Machine-learning estimates, not calculations

When B on Ga's site next to Be on Ga's site in β-Ga2O3 (C2/m) is calculated with ML-predicted DFT-HSE06, the binding energy Eb for B_Ga (q = +1) + Be_Ga (q = +1) -> (B_Ga-Be_Ga) (q = +2) (positive if bound) is 0.25 eV.

When Re on Hf's site next to a vacancy of Hf in monoclinic HfO2 (P21/c) is calculated with ML-DFT-HSE06, the binding energy Eb for Re_Hf (q = +3) + V_Hf (q = -4) -> (Re_Hf-V_Hf) (q = -1) (positive if bound) is 3.49 eV.

We ran estimated DFT-HSE06 on Be at an interstitial site neighboring vanadium at an interstitial site in α-quartz silicon(IV) oxide (remark: shallow levels aren't counted) and found that its (4+/3+) thermodynamic transition level below the conduction band edge is 5.49 eV.

When a vacancy of Ga next to interstitial O in InGaZnO4 (P2/m) (an ordered alloy) is calculated with ML-predicted DFT-HSE06 (remark: shallow levels aren't counted), the (2+/+) thermodynamic transition level above the valence band edge is 0.5 eV.

When interstitial Si diffusion in Ge (germanium) (charge state 0) is calculated with ML-estimated DFT-HSE06, the migration barrier is 0.55 eV.

We ran ML-estimated DFT-HSE06 on Sr on Ga's site next to interstitial F in wurtzite GaN (P63mc) and found that its binding energy Eb for neutral defects (positive if bound) is 1.4 eV.

When a Ge substitutional on Si neighboring Li at an interstitial site in 4H-carborundum (#186) is calculated with estimated DFT-HSE06, the binding energy Eb for Ge_Si (q = 0) + Li_i (q = +1) -> (Ge_Si-Li_i) (q = +1) (positive if bound) is 0.12 eV.

When P on O's site next to Ti on Al's site in α-Al2O3 (R-3c) is calculated with ML-predicted DFT-HSE06, the binding energy Eb for EF at the VBM (positive if bound) is -1.65 eV.